# Properties predicted by machine learning for possibly hypothetical materials

When ZnCdGeO4 (No. 2) is calculated with ML-HSE06 hybrid DFT, the formation energy per atom is -1.52 eV per atom.
When a HfRu/InGaAs2 (110) Schottky junction is calculated with ML-r2SCAN with HSE06 band edges (remark: this method failed a lab check), the Schottky barrier height for electrons is -0.16 eV.
We ran ML-r2SCAN meta-GGA on Cu2RhSn3S8 (No. 166) and found that its predicted band gap E_g is 0.00 eV.
When glassy Si–N (67 at.% Si and 33 at.% N, density 2.778 g/cm³) is calculated with ML-r2SCAN+rVV10 (remark: a learned potential made the glass), the formation energy E_f is -0.44 eV per atom.
We ran ML-r2SCAN meta-GGA on ZrSi2 on GaN(0001) and found that its specific interfacial energy is 0.62 J/m2.
We ran ML-r2SCAN meta-GGA on a dilute Si dopant in Pd (palladium) and found that its solution enthalpy referenced to the pure solute element is -1.83 eV.
When CuZn (110) bonded to ZnO (10−10) (wurtzite structure) is calculated with ML-r2SCAN+rVV10 with HSE06 band edges, the Schottky barrier height for electrons is 0.30 eV.
We ran ML-r2SCAN+rVV10 on an InBO3 (10-14)/FeSn2 (110) stack (remark: this method failed a lab check) and found that its work of interfacial separation is 1.05 J/m2.